Properties predicted by machine learning for known or invented materials (not simulated directly).

ML-r2SCAN meta-GGA run on Ca6ZrO8 (space group Fm-3m), neutral O vacancy, O-rich finished: ΔEf = 7.21 eV
ML-r2SCAN meta-GGA run on Pt2SiAl (space group P4/mmm), neutral Si vacancy, Si-rich finished: ΔEf = -0.34 eV
ML-r2SCAN meta-GGA run on monoclinic RbK₂GdF₆ (space group No. 12), neutral Gd vacancy, gadolinium chemical potential at its upper limit finished: ΔEf = 15.82 eV
ML-DFT (PBEsol) run on orthorhombic MgNiC (space group No. 74), neutral Mg vacancy, magnesium chemical potential at its upper limit finished: ΔEf = 2.31 eV
ML-r2SCAN meta-GGA run on orthorhombic LaCu₂Pd (space group No. 51), neutral Pd vacancy, palladium chemical potential at its upper limit finished: ΔEf = 1.63 eV
ML-r2SCAN meta-GGA run on CsRb3O2 (space group Fm-3m), neutral O vacancy, O-rich finished: ΔEf = 3.94 eV
ML-r2SCAN meta-GGA run on Li2YScC2 (space group P21/c), neutral Li vacancy, Li-rich finished: ΔEf = 1.23 eV
ML-r2SCAN meta-GGA run on triclinic Al₂Si₂O₇ (space group No. 2), neutral Si vacancy, silicon chemical potential at its upper limit finished: ΔEf = 14.20 eV
ML-r2SCAN meta-GGA run on cubic GaHf₃N₄ (space group No. 221), neutral N vacancy, nitrogen chemical potential at its upper limit finished: ΔEf = 1.92 eV
ML-r2SCAN meta-GGA run on monoclinic Cs₃VW₃S₁₀ (space group No. 12), neutral S vacancy, sulfur chemical potential at its upper limit finished: ΔEf = 2.70 eV
ML-DFT (PBEsol) run on LiCrNb2Er4 (space group Imma), neutral Er vacancy, Er-rich finished: ΔEf = 2.38 eV
ML-r2SCAN meta-GGA run on tetragonal YZn₄Al₅ (space group No. 123), neutral Zn vacancy, zinc chemical potential at its upper limit finished: ΔEf = 0.20 eV
ML-r2SCAN meta-GGA run on orthorhombic Sc₆Mn₂In (space group No. 71), neutral In vacancy, indium chemical potential at its upper limit finished: ΔEf = 2.75 eV
ML-r2SCAN meta-GGA run on cubic BaAl₄In₁₂ (space group No. 204), neutral In vacancy, indium chemical potential at its upper limit finished: ΔEf = 0.54 eV
ML-r2SCAN meta-GGA run on tetragonal HoMg₂Mn₁₂Fe₂ (space group No. 123), neutral Fe vacancy, iron chemical potential at its upper limit finished: ΔEf = 1.62 eV
ML-r2SCAN+rVV10 run on tetragonal K₂Zn₄Bi₃O (space group No. 129), neutral Zn vacancy, zinc chemical potential at its upper limit finished: ΔEf = 0.46 eV
ML-r2SCAN meta-GGA run on monoclinic Y₆C₂ON₂ (space group No. 12), neutral O vacancy, oxygen chemical potential at its upper limit finished: ΔEf = 6.68 eV
ML-r2SCAN+rVV10 run on monoclinic SrAl₂Sb₂ (space group No. 14), neutral Sr vacancy, strontium chemical potential at its upper limit finished: ΔEf = 3.73 eV
ML-r2SCAN meta-GGA run on orthorhombic V₆Fe₅Ru (space group No. 59), neutral Ru vacancy, ruthenium chemical potential at its upper limit finished: ΔEf = 2.78 eV
ML-r2SCAN meta-GGA run on Au3Ca3PdGa2 (space group Pmmm), neutral Ga vacancy, Ga-rich finished: ΔEf = 1.17 eV
ML-r2SCAN meta-GGA run on SbAl (space group P213), neutral Sb vacancy, Sb-rich finished: ΔEf = 3.38 eV
ML-r2SCAN meta-GGA run on cubic VIrSn (space group No. 216), neutral Ir vacancy, iridium chemical potential at its upper limit finished: ΔEf = 3.60 eV
ML-r2SCAN+rVV10 run on GaS (space group P-62c), neutral Ga vacancy, Ga-rich finished: ΔEf = 3.33 eV
ML-r2SCAN meta-GGA run on AuIn3Sb2Te2 (space group P-4m2), neutral Au vacancy, Au-rich finished: ΔEf = 0.39 eV